* GeBi6Rh [Pmm2]: ML-r2SCAN+rVV10 optical absorption per unit volume of a small spherical particle in water between 400 and 700 nm 11 μm²/μm³